Machine-learning estimates, not calculations

[ML-estimated r2SCAN+rVV10] TiIr3(110) (Pm-3m) on a Nb5Te4(110) (I4/m) substrate: interface separation energy = 2.68 J/m²